Estimates, from a fitted model

For each compound: ML-estimated energy gap [eV]; ML-estimated Debye temperature Θ_D [K]; ML-estimated formation enthalpy [eV per atom]; ML-estimated static dielectric constant; ML-estimated melting point [kelvins]
La₂.₄Y₀.₆NiGaSe₇ = 1.13, 240, -1.60, 16.9, 1478
rhodium bromide = 1.50, 160, -0.59, 6.4, 730
Al₀.₉₉Hg₀.₀₁Sb₀.₉₉O₀.₀₁ = 1.50, 280, -0.25, 12.4, 1198
Sn₀.₉₅In₀.₀₃₂Al₀.₀₀₈Ga₀.₀₄Te = 0.32, 190, -0.30, 109, 895
Na2ZnSn1.9Ge0.1S6 = 2.87, 210, -0.84, 8.5, 914
Si0.51Sn0.49 = 0.87, 340, 0.04, 14.8, 973
La₀.₁Er₀.₉FeO₃ = 2.07, 480, -2.89, 27.2, 1971
K₀.₉₉Na₀.₀₁GdSnSe₄ = 1.94, 160, -1.28, 11.9, 1163
BClO₂Sr = 6.48, 350, -2.97, 7.7, 1285
Nb₀.₆H₂V₃.₄S₁₁ = 1.23, 240, -0.69, 8.9, 861
KY₀.₄Fe₀.₆S₂ = 1.41, 260, -1.46, 10.5, 1264
Sb₀.₄Bi₁.₆Se₃ = 0.60, 170, -0.28, 103, 967
AgAlCd₂S₄ = 2.56, 240, -0.82, 8.3, 1391
Na₂Te₄Zn₃ = 2.22, 170, -0.70, 12.9, 1096
Rb₂SnBr₅.₈I₀.₂ = 2.63, 130, -1.42, 7.8, 797
Ca₂Ni₀.₅Cd₀.₅TeO₆ = 3.66, 460, -2.25, 13.7, 1785
ZrCoS3 = 0.83, 310, -1.23, 20.0, 1450
K₃PS₃Se = 3.12, 200, -1.17, 7.6, 936
I₂O₁₁W₆ = 1.17, 260, -1.76, 12.9, 1690
As₂BaSr₂ = 1.63, 200, -1.28, 14.8, 1653
Bi₃Si₂N₀.₉Br₀.₁O₁₁ = 3.42, 300, -1.75, 24.2, 1131
Bi₄Ge₀.₂₂Si₂.₇₈O₁₂ = 4.38, 370, -2.18, 16.0, 1497
Fe3Cs2S2 = 1.03, 190, -0.73, 9.8, 1140
Cl₂Co₀.₁H₂Mn₀.₉N = 3.40, 260, -0.85, 6.1, 639